Neural-network predictions for known or invented materials

formula	functional	remark	conduction band lineup (Al₀.₅₆₂₅Ga₀.₄₃₇₅Sb measured from ZnSe₀.₃₁₂₅Te₀.₆₈₇₅) [eV]
ZnSe0.3125Te0.6875/Al0.5625Ga0.4375Sb on GaSb(001)	ML-HSE06+SOC	this method failed a lab check	0.3